Q: What does ML-r²SCAN give for Ba10La2Pt11Rh13 [R-3m]?
A: The formation energy with spin-orbit coupling is -0.60 eV/atom.